Surrogate-model predictions

ML-estimated r2SCAN+rVV10 gives the cubic Ir(111)/monoclinic ZrSe3(001) interface (remark: this method failed a lab check: work of separation) a work of separation of 1.48 J/m².
ML-estimated r2SCAN+rVV10 gives P6422 TaSi2(10-10) on Pm-3m LaMg(110) a work of separation of 2.95 J/m².
ML-estimated r2SCAN+rVV10 predicts that the cubic ScPd3(111)/cubic LaB6(111) interface has a work of separation of 3.33 J/m².
ML-estimated r2SCAN+rVV10 gives the cubic Ge(100)/tetragonal Si3Ge(210) [diamond structure (310)] interface a work of separation of 1.87 J/m².
ML-estimated r2SCAN+rVV10 gives the cubic RuAl(111)/rhombohedral MgPSe3(0001) interface (remark: this method failed a lab check: work of separation) a work of separation of 2.47 J/m².
ML-estimated r2SCAN+rVV10 gives the orthorhombic Y3Ge5(011)/tetragonal AlGaAs2(001) [zincblende (100)] interface (remark: this method failed a lab check: work of separation) a work of separation of 1.43 J/m².
ML-estimated r2SCAN+rVV10 predicts that the fcc Au(111)/α-Ti3SiC2(0001) interface has a work of separation of 4.33 J/m².
ML-estimated r2SCAN+rVV10 gives the cubic ScF3(100)/tetragonal BaZrN2(001) interface a work of separation of 0.43 J/m².